At the ML-r²SCAN level, YH$_{2}$ on top of GaAs(001) shows a γ$_{int}$ of -0.43 J m⁻².

At the ML-r²SCAN level, NiBi2 on ZnSe(001) shows a γ$_{int}$ of 0.48 J m⁻².

At the ML-r²SCAN level, Ti2Ga3 on InGaP2(001) shows a γ$_{int}$ of 0.40 J m⁻².

At the ML-r²SCAN level, NbCr2 on β-Ga2O3(100) shows a γ$_{int}$ of -0.61 J m⁻².

According to ML-r²SCAN, AuCu on top of 4H-SiC(0001) has a γ$_{int}$ of 1.59 J m⁻².

At the ML-r²SCAN level, Ta3B4 on BeTe(110) shows a γ$_{int}$ of 1.91 J m⁻².

At the ML-r²SCAN level, TaB$_{2}$ on top of GaSb(001) shows a γ$_{int}$ of 1.41 J m⁻².

At the ML-r²SCAN level, NbCr2 on In2AsP(001) shows a γ$_{int}$ of 0.28 J m⁻².